SrGaIrO6 [P-31c]
functional: ML-r²SCAN
plasma energy: 0.86 eV

BaNi2Ir [R3m]
functional: ML-r²SCAN
plasma energy: 2.93 eV

Co2AgZn9 [P4/mmm]
functional: ML-r²SCAN
plasma energy: 4.21 eV

CrRh5Sn4 [P4/mmm]
functional: ML-r²SCAN
plasma energy: 3.29 eV

AgGaMg2 [P41]
functional: ML-r²SCAN
plasma energy: 4.50 eV

LaRhIrGe2 [P4/nmm]
functional: ML-r²SCAN
plasma energy: 3.79 eV

In4Cu3Au [Pmmm]
functional: ML-r²SCAN
plasma energy: 7.77 eV

Sc4Al2GaNi2Rh [R-3m]
functional: ML-r²SCAN
plasma energy: 3.24 eV

RhPtAuY [Pmmm]
functional: ML-r²SCAN
plasma energy: 4.57 eV

Hf4NiPt [I422]
functional: ML-r²SCAN
plasma energy: 2.53 eV

Ho3Dy2Pt6 [C2/m]
functional: ML-r²SCAN
ħω_p (r²SCAN): 3.31 eV

Zr2MoRh [P4/mmm]
functional: ML-r²SCAN
plasma energy: 5.05 eV